Machine-learning estimates, not calculations

{"formula": "Pm-3n Nb3Te(100) on Pbcn Rh2O3(100)", "xc": "ML-predicted r²SCAN+rVV10", "remark": "this method failed a lab check: work of separation", "work of separation [J/m²]": 4.56}
{"formula": "Cmcm Pd3S(111) on Cmmm Ta5B6(010)", "xc": "ML-predicted r²SCAN+rVV10", "work of separation [J/m²]": 4.6}
{"formula": "monoclinic MoO₂(101̄) on an Y₃Ge₄(001) substrate", "xc": "ML-predicted r²SCAN+rVV10", "work of separation [J/m²]": 1.7}
{"formula": "Mo₂GaC(0001) on a Cu(100) substrate", "xc": "ML-predicted r²SCAN+rVV10", "work of separation [J/m²]": 4.41}
{"formula": "Pm-3m FeNi3(110) on P63/mcm Nb5N6(10-12)", "xc": "ML-predicted r²SCAN+rVV10", "work of separation [J/m²]": 3.33}
{"formula": "MnSb(101̄0) on a cubic PbTiO₃(110) substrate", "xc": "ML-predicted r²SCAN+rVV10", "remark": "this method failed a lab check: work of separation", "work of separation [J/m²]": 1.37}
{"formula": "RuB₂(001) on a GaBO₃(101̄4) substrate", "xc": "ML-predicted r²SCAN+rVV10", "remark": "this method failed a lab check: work of separation", "work of separation [J/m²]": 1.38}
{"formula": "SrNbO₃(010) on a TaIr₃(110) substrate", "xc": "ML-predicted r²SCAN+rVV10", "work of separation [J/m²]": 3.29}
{"formula": "NbTe₂(201̄) on a PtTe₂(0001) substrate", "xc": "ML-predicted r²SCAN+rVV10", "work of separation [J/m²]": 0.33}
{"formula": "PtP₂(100) on a PrOI(001) substrate", "xc": "ML-predicted r²SCAN+rVV10", "work of separation [J/m²]": 0.4}
{"formula": "Cs(110) on a SrIn₂O₄(001) substrate", "xc": "ML-predicted r²SCAN+rVV10", "remark": "this method failed a lab check: work of separation", "work of separation [J/m²]": 0.68}
{"formula": "film of CoAl(110) on N-terminated ε-TaN-type TaN(112̄1)", "xc": "ML-predicted r²SCAN+rVV10", "remark": "this method has passed no lab check, and failed one on pairs that react", "work of separation [J/m²]": 3.04}
{"formula": "LiC(011) on a SrCeN₂(101̄4) substrate", "xc": "ML-predicted r²SCAN+rVV10", "work of separation [J/m²]": 1.2}
{"formula": "film of Ag(001) on LiTaO₃(112̄0)", "xc": "ML-predicted r²SCAN+rVV10", "remark": "this method failed a lab check: a work of adhesion's change between two substrates", "work of separation [J/m²]": 0.77}
{"formula": "Cr₅B₃(001) on a CuCl(100) substrate", "xc": "ML-predicted r²SCAN+rVV10", "remark": "this method failed a lab check: work of separation", "work of separation [J/m²]": 2.81}
{"formula": "Pm-3n Nb3Au(100) on P-31m BaSb2O6(10-12)", "xc": "ML-predicted r²SCAN+rVV10", "remark": "this method failed a lab check: work of separation", "work of separation [J/m²]": 3.25}